Crystal & Symmetry & System & Theory & Ionization potential [eV] \\
\hline
YGa$_{3}$O$_{6}$ & #194 & (0001) surface, from the bulk band edges & ML-r2SCAN & 6.60 \\
Ga$_{3}$PTe$_{3}$ & #7 & (010) surface, from the bulk band edges & ML-HSE06 & 4.99 \\
ordered CuIn$_{0.125}$Ga$_{0.875}$O$_{2}$ & #12 & (311) surface, from the bulk band edges & ML-r2SCAN & 4.95 \\
Rb2PbTe2 & Ibam & (110) surface, from the bulk band edges & ML-r2SCAN & 3.55 \\
Ca$_{4}$ZrO$_{6}$ & #167 & (01$\bar{1}$8) surface, from the bulk band edges & ML-HSE06 & 5.00 \\
Al$_{2}$Ti$_{2}$O$_{7}$ & #15 & (110) surface, from the bulk band edges & ML-r2SCAN & 7.89 \\
BaCuSi$_{2}$Te$_{3}$ & #4 & (010) surface, from the bulk band edges & ML-r2SCAN & 4.63 \\
Zn$_{4}$P$_{2}$O & #139 & (101) surface, from the bulk band edges & ML-r2SCAN & 4.50 \\
CoGe(BO$_{3}$)$_{2}$ & #148 & (10$\bar{1}$4) surface, from the bulk band edges & ML-r2SCAN+U & 7.69 \\
KLiUS$_{3}$ & #63 & (130) surface, from the bulk band edges & ML-r2SCAN & 4.14 \\
MgB$_{2}$C$_{2}$ & #58 & (010) surface, from the bulk band edges & ML-HSE06 & 2.48 \\
C$_{4}$H$_{13}$Na$_{5}$O$_{16}$P$_{2}$ & #15 & (100) surface, from the bulk band edges & ML-r2SCAN+rVV10 & 6.04 \\
Sr$_{4}$Ca$_{2}$Nb$_{4}$SnO$_{18}$ & #166 & (0001) surface, from the bulk band edges & ML-HSE06 & 6.01 \\
BeGeAsP & #9 & (010) surface, from the bulk band edges & ML-r2SCAN & 5.30 \\
KTlRe$_{2}$GeO$_{10}$ & #85 & (110) surface, from the bulk band edges & ML-HSE06 & 7.85 \\
NaLi$_{2}$YCl$_{6}$ & #146 & (01$\bar{1}$2) surface, from the bulk band edges & ML-r2SCAN & 8.13 \\
C14H16Ag2F6Br6O8S2 & C2/m & (001) surface, from the bulk band edges & ML-HSE06 & 6.28 \\
Cu$_{3}$In$_{2}$CrO$_{6}$ & #193 & (10$\bar{1}$0) surface, from the bulk band edges & ML-HSE06 & 5.89 \\
rhombohedral Cs3La3US8 & R-3m & (0001) facet, from the bulk band edges & ML-r2SCAN+rVV10 & 1.84 \\
HgCd2P2 & P-3m1 & (0001) surface, from the bulk band edges & ML-r2SCAN & 4.49 \\
MgPdO$_{3}$ & #148 & (10$\bar{1}$4) surface, from the bulk band edges & ML-HSE06 & 8.31 \\
AgCdCl6 & P-1 & (01-1) surface, from the bulk band edges & ML-HSE06 & 8.15 \\
C$_{14}$H$_{18}$N$_{2}$O$_{5}$ & #2 & (010) surface, from the bulk band edges & ML-r2SCAN & 5.33 \\
C$_{14}$H$_{14}$Cl$_{2}$N$_{4}$Mg & #161 & (02$\bar{2}$1) surface, from the bulk band edges & ML-HSE06 & 6.83 \\
NP$_{2}$ & #33 & (010) surface, from the bulk band edges & ML-HSE06 & 5.94 \\
ordered Cd$_{0.5}$Hg$_{0.5}$Te & #122 & (101) surface, from the bulk band edges & ML-HSE06 & 5.55 \\
CeNiSb & #216 & (100) surface, from the bulk band edges & ML-r2SCAN & 3.55 \\
NbAsO$_{5}$ & #85 & (001) surface, from the bulk band edges & ML-r2SCAN & 9.61 \\
BaLaBSe$_{4}$ & #11 & (10$\bar{1}$) surface, from the bulk band edges & ML-HSE06 & 4.62 \\
Sr$_{2}$ZnMoO$_{6}$ & #14 & (010) surface, from the bulk band edges & ML-r2SCAN & 6.61 \\
AgMg2AlTe4 & I-42m & (001) surface, from the bulk band edges & ML-r2SCAN+rVV10 & 6.63 \\
Rb2PaF7 & C2/c & (20-1) surface, from the bulk band edges & ML-HSE06 & 9.88 \\